Estimates for ideal, clean interfaces

ML-predicted r2SCAN+rVV10 run on P21/m ZrTe3(001) on R-3m RbTbS2(10-14) (remark: this method failed a lab check: work of separation) finished: work of separation = 0.32 J/m²
ML-predicted r2SCAN+rVV10 run on Cu3Au-type HfIr3(110)/rhombohedral AlF3(10-14) (remark: this method failed a lab check: work of separation) finished: work of separation = 1.09 J/m²
ML-predicted r2SCAN+rVV10 run on Pm-3m BaZrO3(110) on P-3m1 Ba3MgNb2O9(11-20) finished: work of separation = 2.36 J/m²
ML-predicted r2SCAN+rVV10 run on Tl(0001)/Si-terminated W5Si3(110) (W5Si3 structure) (remark: this method has passed no lab check, and failed one on pairs that react) finished: work of separation = 1.17 J/m²